Estimated by a model fitted to DFT

estimated HSE06 run on WSe2 (space group P63/mmc), Pt migration by the interstitial mechanism, bulk 2H, charge 0 finished: long-range migration barrier = 1.25 eV
ML-estimated r2SCAN run on Si3N4, Al atom at an interstitial site in the -1 charge state, β-phase finished: kinetic barrier to long-range diffusion = 0.52 eV
ML-estimated HSE06 run on diamond, 0 state of diffusing Cr interstitials finished: energy barrier for diffusion (excluding formation) = 2.23 eV
ML-estimated HSE06 run on cubic BN, K_i, q = +1 finished: diffusion barrier = 1.71 eV
estimated HSE06 run on rhombohedral LiTaO3, interstitially diffusing In [+3] finished: diffusion barrier = 2.5 eV
ML-r2SCAN run on zinc-blende AlAs, -2 state of Zr_Al bound to a nearest-neighbour Al vacancy finished: energy barrier for diffusion (excluding formation) = 1.96 eV
surrogate r2SCAN run on ZnTe (space group F-43m), interstitial Pt [0], zinc-blende finished: kinetic barrier to long-range diffusion = 0.55 eV
ML-predicted HSE06 run on ZnO, interstitial Co atom in the +1 charge state, wurtzite finished: migration enthalpy = 0.76 eV
estimated r2SCAN run on wurtzite BeO, C interstitial [+4] finished: rate-limiting migration barrier = 2.5 eV
surrogate HSE06 run on rutile GeO2, interstitial N atom with charge +3 finished: kinetic barrier to long-range diffusion = 1.61 eV
surrogate r2SCAN run on TiSi2, Mg_Ti + V_Ti complex, C54 finished: migration barrier = 3.85 eV
estimated r2SCAN run on Cu2O, C on interstitial sites, q = +4, cuprite finished: kinetic barrier to long-range diffusion = 1.23 eV
estimated HSE06 run on Y2O3, -2 state of Si_O bound to a nearest-neighbour O vacancy, bixbyite finished: hopping barrier for long-range diffusion = 2.81 eV
ML-r2SCAN run on CoSi2, Si-site Ta with an adjacent Si vacancy, fluorite-type finished: energy barrier for diffusion (excluding formation) = 2.23 eV
surrogate r2SCAN run on HfO2, Sc_i in charge state +3, polar orthorhombic finished: migration enthalpy = 2.56 eV
surrogate HSE06 run on monoclinic ZrO2, interstitial Si atoms carrying total charge 0 finished: migration energy = 2.2 eV
ML-estimated r2SCAN run on GaP (space group F-43m), substitutional Re on the Ga sublattice diffusing with a Ga vacancy in charge state -2, zinc-blende finished: migration barrier = 2.44 eV
surrogate HSE06 run on Si (space group Fd-3m), silver migration by the interstitial mechanism, diamond-cubic, charge +2 finished: diffusion barrier = 0.58 eV
ML-predicted r2SCAN run on SiC (space group P63mc), interstitial P diffusion, 4H, charge +1 finished: long-range migration barrier = 1.61 eV
ML-r2SCAN run on LaAlO3 (space group R-3c), Be_int, q = +2, rhombohedral finished: long-range migration barrier = 1.39 eV
ML-estimated r2SCAN run on MgO (space group Fm-3m), Re in interstitial configuration with charge +2, rock-salt finished: rate-limiting migration barrier = 1.22 eV
surrogate r2SCAN run on orthorhombic NiSi, Si-site F with an adjacent Si vacancy finished: migration barrier = 1.54 eV
surrogate r2SCAN run on In0.5Ga0.5As, with In and Ga in alternate (001) planes (the real alloy is mostly random), mobile interstitial Pt carrying total charge 0 finished: migration energy = 0.49 eV
estimated HSE06 run on Si2N2O, C on interstitial sites [-2], orthorhombic finished: energy barrier for diffusion (excluding formation) = 1.95 eV